Q: What does ML-r²SCAN+rVV10 give for Rb₈Ni₃Pd₃Se₂₄ in C2/m, No. 12?
A: The cohesive energy of the solid is 3.32 eV per atom.

Q: What does ML-DFT (r2SCAN) give for AgNb₇O₁₆ in P2₁/m, No. 11?
A: The cohesive energy of the solid is 6.62 eV per atom.

Q: What does ML-DFT (r2SCAN) give for Ba₂B₆O₁₁ in P1̄, No. 2?
A: The cohesive energy of the solid is 6.68 eV per atom.

Task: estimate the ML-DFT (r2SCAN) result for K₄BiNp₃O₁₂ in P1̄, No. 2.
Answer: cohesive energy of the solid 5.28 eV per atom

Task: estimate the ML-r²SCAN+rVV10 result for Sr₈B₇O₂N₁₁Te₄ in C2, No. 5.
Answer: cohesive energy of the solid 5.66 eV per atom

Task: estimate the ML-r²SCAN+rVV10 result for Sr₂ZrTe₄ in Pbam, No. 55.
Answer: cohesive energy of the solid 4.34 eV per atom

Q: What does ML-DFT (r2SCAN) give for Y₅SiS₅ in C2/m, No. 12?
A: The cohesive energy of the solid is 5.74 eV per atom.

Task: estimate the ML-DFT (r2SCAN) result for CaTaB₄ in P6/mmm, No. 191.
Answer: cohesive energy of the solid 6.41 eV per atom

Task: estimate the ML-DFT (r2SCAN) result for Y₈Te₄Se₃S in I4/mmm, No. 139.
Answer: cohesive energy of the solid 5.11 eV per atom

Task: estimate the ML-DFT (r2SCAN) result for Mn₂RhIr₆ in C2/m, No. 12.
Answer: cohesive energy of the solid 6.26 eV per atom

Task: estimate the ML-DFT (r2SCAN) result for NbNiRhLa in F4̄3m, No. 216.
Answer: cohesive energy of the solid 5.32 eV per atom

Task: estimate the ML-DFT (r2SCAN) result for AcMg₂MnGa in Imma, No. 74.
Answer: cohesive energy of the solid 2.78 eV per atom